Estimated by a model fitted to DFT

{"formula": "bcc Nb(110)/trigonal Ge2Sb2Te5(0001) junction", "xc": "ML-r²SCAN+rVV10", "remark": "this method failed a lab check: work of separation", "work of separation (WoS) [J m-2]": 2.27}
{"formula": "rhombohedral PtTe(0001)/hexagonal Hf(10-10) junction", "xc": "ML-r²SCAN+rVV10", "work of separation (WoS) [J m-2]": 2.27}